Formula	Space group	Theory	Remark	Maximum zone-center phonon frequency (no LO-TO splitting) [cm⁻¹]
rhombohedral Sc₅Y₃N₈	R3̄m	ML-r2SCAN	without LO-TO splitting	631
orthorhombic BaZnCl₂F₂	Cmc2₁	ML-r2SCAN	without LO-TO splitting	422